Surrogate-model predictions

## Pm-3m PrCd(111) on P6222 TaGe2(10-11)
ML-estimated r2SCAN+rVV10 results
work of separation: 2.77 J m⁻²

## tetragonal Nb21S8 (100) deposited on cotunnite-type BaH2 (001)
ML-estimated r2SCAN+rVV10 results
remark: this method failed a lab check: work of separation
work of separation: 1.43 J m⁻²

## body-centered cubic Na (110) deposited on rhombohedral NaScO2 (10-14)
ML-estimated r2SCAN+rVV10 results
remark: this method failed a lab check: work of separation
work of separation: 0.31 J m⁻²

## P63/mmc Os(0001) on I41md TaP(001)
ML-estimated r2SCAN+rVV10 results
work of separation: 5.98 J m⁻²

## cubic ZnSe (100) deposited on cubic InP (110)
ML-estimated r2SCAN+rVV10 results
work of separation: 0.61 J m⁻²

## orthorhombic MoP2 (111) deposited on orthorhombic ZnSb (001)
ML-estimated r2SCAN+rVV10 results
remark: this method failed a lab check: work of separation
work of separation: 1.25 J m⁻²

## tetragonal Pd4S (001) deposited on trigonal Sb2Te (0001)
ML-estimated r2SCAN+rVV10 results
work of separation: 2.19 J m⁻²

## orthorhombic Y4C5 (010) deposited on tetragonal CuGaS2 (110)
ML-estimated r2SCAN+rVV10 results
remark: this method failed a lab check: work of separation
work of separation: 1.77 J m⁻²

## AlB2-type ThNi2 (10-10) deposited on tetragonal Nb5Se4 (100)
ML-estimated r2SCAN+rVV10 results
work of separation: 1.61 J m⁻²

## K(110) on LaInO3(010) (orthorhombic perovskite structure)
ML-estimated r2SCAN+rVV10 results
remark: this method failed a lab check: a work of adhesion's change between two substrates
work of separation: 2.21 J m⁻²

## hexagonal Mo2GaC (10-12) deposited on hexagonal NbSe2 (0001)
ML-estimated r2SCAN+rVV10 results
work of separation: 1.57 J m⁻²

## Pb (001)/scheelite-structured CaMoO4 (112)
ML-estimated r2SCAN+rVV10 results
remark: this method failed a lab check: a work of adhesion's change between two substrates
work of separation: 0.37 J m⁻²